Estimated by a model fitted to DFT

ML-r2SCAN+rVV10 run on CsAuCl3(112) (I4/mmm)/Cu2ZnGeS4(110) (I-42m) interface finished: work of separation W_sep = 0.58 J/m^2
ML-r2SCAN+rVV10 run on SrRuO3(010) (Pnma)/Pd7Se2(001) (P21/c) interface finished: work of separation W_sep = 1.98 J/m^2
ML-r2SCAN+rVV10 run on TaN(100) (Fm-3m)/SrMg2As2(0001) (P-3m1) interface (remark: this method failed a lab check: work of separation) finished: work of separation W_sep = 1.22 J/m^2
ML-r2SCAN+rVV10 run on I4/mcm RbN3(100) on P63/mmc Zr2N2S(0001) finished: work of separation W_sep = 0.53 J/m^2
ML-r2SCAN+rVV10 run on LaSn3(100) (Pm-3m)/ZnS(100) (F-43m) interface (remark: this method failed a lab check: work of separation) finished: work of separation W_sep = 1.18 J/m^2
ML-r2SCAN+rVV10 run on Ag3Sn(001) (Pmmn)/LaCu2(10-10) (P6/mmm) interface finished: work of separation W_sep = 2.18 J/m^2
ML-r2SCAN+rVV10 run on Pd(001)/LaAlO3(11−20) (rhombohedral perovskite structure) interface (remark: this method failed a lab check: a work of adhesion's change between two substrates) finished: work of separation W_sep = 1.42 J/m^2
ML-r2SCAN+rVV10 run on SrCaSn(100) (Pnma)/TiO2(101) (I41/amd) interface finished: work of separation W_sep = 1.28 J/m^2
ML-r2SCAN+rVV10 run on MoTe2(001) (P21/m)/SiB3(010) (Imma) interface (remark: this method failed a lab check: work of separation) finished: work of separation W_sep = 0.59 J/m^2
ML-r2SCAN+rVV10 run on Mo3Si(100) (Pm-3n)/Ir(110) (Fm-3m) interface finished: work of separation W_sep = 5.89 J/m^2
ML-r2SCAN+rVV10 run on Cd(0001)/C-terminated W2C(110) (ζ-Fe2N structure) interface (remark: this method has passed no lab check, and failed one on pairs that react) finished: work of separation W_sep = 1.69 J/m^2
ML-r2SCAN+rVV10 run on Li2Te(111) (Fm-3m)/BaZrN2(001) (P4/nmm) interface finished: work of separation W_sep = 0.85 J/m^2
ML-r2SCAN+rVV10 run on Ru(0001) on NbSi2(11−21) (C40 structure) (remark: this method has passed no lab check, and failed one on pairs that react) finished: work of separation W_sep = 5.11 J/m^2
ML-r2SCAN+rVV10 run on Co2AlSi2(11-20) (P-3m1)/TbHg(111) (Pm-3m) interface finished: work of separation W_sep = 2.47 J/m^2
ML-r2SCAN+rVV10 run on Fe(110)/SrMoO4(112) (scheelite structure) interface (remark: this method failed a lab check: a work of adhesion's change between two substrates) finished: work of separation W_sep = 1.2 J/m^2
ML-r2SCAN+rVV10 run on CuSe2(010) (Pnnm)/TaC(100) (Fm-3m) interface finished: work of separation W_sep = 1.14 J/m^2
ML-r2SCAN+rVV10 run on Pm-3m KTaO3(110) on Pnnm CaCl2(100) finished: work of separation W_sep = 0.64 J/m^2
ML-r2SCAN+rVV10 run on Ru(10-11) (P63/mmc)/Au(100) (Fm-3m) interface finished: work of separation W_sep = 3.52 J/m^2
ML-r2SCAN+rVV10 run on Ta2Te3(20-1) (C2/m)/BaTe(100) (Fm-3m) interface (remark: this method failed a lab check: work of separation) finished: work of separation W_sep = 0.37 J/m^2
ML-r2SCAN+rVV10 run on Nb3Te(110) (Pm-3n)/Tm2O3(110) (Ia-3) interface (remark: this method failed a lab check: work of separation) finished: work of separation W_sep = 2.6 J/m^2
ML-r2SCAN+rVV10 run on AgInO2(01-12) (R-3m)/CaCrO4(110) (I41/amd) interface finished: work of separation W_sep = 0.68 J/m^2
ML-r2SCAN+rVV10 run on Imm2 Cu2GeTe3(121) on Fd-3m HfW2(111) finished: work of separation W_sep = 3.26 J/m^2
ML-r2SCAN+rVV10 run on C(0001) (P63/mmc)/BaAl2Te4(100) (P4/nbm) interface (remark: this method failed a lab check: work of separation) finished: work of separation W_sep = 0.19 J/m^2
ML-r2SCAN+rVV10 run on BaTiO3(100) (Amm2)/SrHfO3(101) (Pnma) interface finished: work of separation W_sep = 3.07 J/m^2
ML-r2SCAN+rVV10 run on Pd(110) (Fm-3m)/BaMoO3(100) (Pm-3m) interface finished: work of separation W_sep = 2.23 J/m^2
ML-r2SCAN+rVV10 run on Cmcm V2B3(010) on Pnma Pd3B(110) finished: work of separation W_sep = 3.96 J/m^2
ML-r2SCAN+rVV10 run on F-43m AlSb(110) on F-43m TbNiSb(110) finished: work of separation W_sep = 1.74 J/m^2
ML-r2SCAN+rVV10 run on Fm-3m NdSe(100) on Pnma TiB(101) finished: work of separation W_sep = 2.2 J/m^2
ML-r2SCAN+rVV10 run on NbRuSb(110) (F-43m)/GaS(0001) (P63/mmc) interface finished: work of separation W_sep = 0.67 J/m^2
ML-r2SCAN+rVV10 run on Cr3C2(001) (Pnma)/La2Sn2O7(100) (Fd-3m) interface (remark: this method failed a lab check: work of separation) finished: work of separation W_sep = 2.02 J/m^2
ML-r2SCAN+rVV10 run on Co2FeSi(110) (Fm-3m)/CdTe(100) (F-43m) interface (remark: this method failed a lab check: work of separation) finished: work of separation W_sep = 1.41 J/m^2
ML-r2SCAN+rVV10 run on Pd3Sn(110) (Pm-3m)/IrO2(100) (P42/mnm) interface finished: work of separation W_sep = 2.15 J/m^2